Surrogate-model predictions

ML-r2SCAN+rVV10 predicts that PrHg(111) with a tetragonal YSi2(001) overlayer has a W_sep of 2.01 J m-2. ML-r2SCAN+rVV10 predicts that CdZnTe2(100) [zincblende (110)] with a Cu(110) overlayer (remark: this method failed a lab check: work of separation) has a W_sep of 1.56 J m-2. ML-r2SCAN+rVV10 predicts that P63/mmc Ti2AlC(0001) on Fm-3m LuS(100) has a W_sep of 2.41 J m-2. ML-r2SCAN+rVV10 gives Ti-terminated Ti2SnC(0001) with a Ni(111) overlayer (remark: this method has passed no lab check, and failed one on pairs that react) a W_sep of 5.29 J m-2. ML-r2SCAN+rVV10 predicts that P-31c Ti6O(0001) on Pm-3m SmRh(111) has a W_sep of 3.91 J m-2. ML-r2SCAN+rVV10 predicts that Sr(001) on TiC(110) (rock salt structure) (remark: this method has passed no lab check, and failed one on pairs that react) has a W_sep of 2.21 J m-2. ML-r2SCAN+rVV10 gives Pr2O2Se(0001) with a Pd7Se4(010) overlayer (remark: this method failed a lab check: work of separation) a W_sep of 1.11 J m-2. ML-r2SCAN+rVV10 predicts that SiO2(100) (I-42d) with a Ti2O(0001) overlayer (remark: this method failed a lab check: work of separation) has a W_sep of 3.47 J m-2. ML-r2SCAN+rVV10 predicts that LaInO3(001) with a Cd(0001) overlayer (remark: this method failed a lab check: a work of adhesion's change between two substrates) has a W_sep of 0.72 J m-2. ML-r2SCAN+rVV10 predicts that Fm-3m Ag(111) on Pm-3m NbIr3(111) has a W_sep of 3.37 J m-2. ML-r2SCAN+rVV10 gives monoclinic MoO2(10-1) with a LaRu2(111) overlayer a W_sep of 2.46 J m-2. ML-r2SCAN+rVV10 gives InGaSb2(112) [zincblende (110)] with a cubic GaN(110) overlayer a W_sep of 1.11 J m-2. ML-r2SCAN+rVV10 predicts that ScF3(110) with a TiAlN2(001) [rock salt (100)] overlayer (remark: this method failed a lab check: work of separation) has a W_sep of 1.19 J m-2. ML-r2SCAN+rVV10 gives zinc-blende BN(100) with a Ni2Ge(100) overlayer (remark: this method failed a lab check: work of separation) a W_sep of 2.99 J m-2. ML-r2SCAN+rVV10 gives ThO2(111) with a La(111) overlayer (remark: this method failed a lab check: a work of adhesion's change between two substrates) a W_sep of 1.12 J m-2. ML-r2SCAN+rVV10 gives hexagonal CdSe(10-10) with a MgB2(10-11) overlayer (remark: this method failed a lab check: work of separation) a W_sep of 1.13 J m-2. ML-r2SCAN+rVV10 predicts that t-ZrO2(100) with a Nb(110) overlayer (remark: this method failed a lab check: work of separation) has a W_sep of 1.99 J m-2. ML-r2SCAN+rVV10 gives InGaN2(100) [wurtzite (11-20)] with an orthorhombic CaSnO3(001) overlayer a W_sep of 2.08 J m-2. ML-r2SCAN+rVV10 gives SrCaSn(100) with a tetragonal MoO2(001) overlayer (remark: this method failed a lab check: work of separation) a W_sep of 1.74 J m-2. ML-r2SCAN+rVV10 predicts that P-4m2 Si3Ge(112) [diamond structure (110)] on Pa-3 SrN2O6(110) has a W_sep of 1.01 J m-2. ML-r2SCAN+rVV10 predicts that hexagonal C(0001) with an InBi(001) overlayer has a W_sep of 0.3 J m-2. ML-r2SCAN+rVV10 gives B-terminated MgB2(10−14) with a Pt3Sn(111) overlayer (remark: this method has passed no lab check, and failed one on pairs that react) a W_sep of 2.98 J m-2. ML-r2SCAN+rVV10 gives NaInSe2(01-12) with a TiSe2(0001) overlayer (remark: this method failed a lab check: work of separation) a W_sep of 0.17 J m-2. ML-r2SCAN+rVV10 predicts that Fm-3m Ac(111) on C2/c Ta6S(10-1) has a W_sep of 2.46 J m-2. ML-r2SCAN+rVV10 predicts that P6/mmm MgB2(0001) on Pm-3m TmMg(100) has a W_sep of 4.57 J m-2. ML-r2SCAN+rVV10 predicts that NbB(010) with a Ru(10-10) overlayer has a W_sep of 5.66 J m-2. ML-r2SCAN+rVV10 gives Zr5Te4(110) with an YSb(100) overlayer a W_sep of 0.72 J m-2. ML-r2SCAN+rVV10 predicts that body-centered cubic W(110) with an Y3Ge4(001) overlayer has a W_sep of 3.34 J m-2. ML-r2SCAN+rVV10 predicts that VTc(110) with a LiGa(100) overlayer has a W_sep of 3.25 J m-2. ML-r2SCAN+rVV10 predicts that C2/m CoGe(001) on Fm-3m Co(111) has a W_sep of 3.22 J m-2. ML-r2SCAN+rVV10 predicts that V(111) with a LaGa2(0001) overlayer has a W_sep of 4.54 J m-2. ML-r2SCAN+rVV10 predicts that cubic CdS(100) with a Cu2CdSiTe4(001) overlayer has a W_sep of 1.18 J m-2.